Machine-learning estimates, not calculations

Crystal	Case	Method	Binding energy (positive if they attract) (Ge_Si(0) + I_Si(0) → Ge_Si–I_Si(0)) [eV]
diamond cubic silicon	iodine at a substitutional site adjacent to germanium at a substitutional site	ML-predicted HSE06	0.11